{"formula": "ordered CaSnTe0.75Se0.5S0.75", "sg": "P212121", "xc": "ML-r²SCANh", "remark": "without LO-TO splitting", "highest phonon wavenumber at q = 0 (without LO–TO splitting) [1/cm]": 278}